Estimates, from a fitted model

ML-estimated forbidden gap [eV]:
SrSn0.4Ti0.6O3 (Pm-3m, #221) is 3.31
Zn0.15Mn0.85Cr2O4 is 2.84
TlBiTeSe is 0.05
Mn3Sb2Te6 is 0.41
C0.8B0.2 is 2.82
Zn0.8Mg0.2Cl2 (Ibam) is 6.15
Bi2WSe2O10 is 3.38
Cd0.64Mg0.5S0.36Se0.5 is 2.26
NiSm2S4 is 1.28
Cs2InGaTe4 is 1.84
CaSi0.7Sn0.3P2 is 1.80
Sr2Ni0.85Zn0.15TeO6 is 3.88
K3Nb2Ag3Sn3S11 is 1.66
BeSiAg2S4 is 3.54
Bi2Mo2.85Ir0.15O12 is 2.36
YNb4S1.6Se6.4 is 0.40